Estimates, from a fitted model

# ML-estimated lattice constant a [nm]; ML-estimated shear modulus [GPa]
CdCuSm4 (F-43m): 1.162 20.2
YAl9Cu3 (R32): 0.807 63
Pd₂Zr (No. 191): 0.3690 41.0
Cr0.23W0.77 (Im-3m): 0.3613 149
Ba₂Ca₀.₂₂₅Sr₀.₆₇₅Cu₂.₁₄O₈Tl₁.₉₆ (No. 139): 0.3820 47.4
Ba₈CaBr₆N₁₂ (No. 227): 0.883 17.9
Ni₂Er₂SmC (No. 139): 0.5291 37.2
H9MnV (P63/mmc): 0.5958 22.1
HgCo₃N (No. 221): 0.3875 77
PbPt₂Yb (No. 225): 0.5866 33.0
Dy₀.₀₃Sm₁.₉₇CuO₄ (No. 139): 0.3888 69
LiFe₀.₁₇Mn₁.₈₃O₄ (No. 227): 0.856 46.4
cubic YNaK₂F₆: 0.882 20.8
PtGaTi (No. 216): 0.5006 57
Ca₂Ga₀.₃Si₀.₇Pd₃ (No. 166): 0.6225 35.9
Ta₀.₁Ti₂.₉AlC₂ (No. 194): 0.3067 126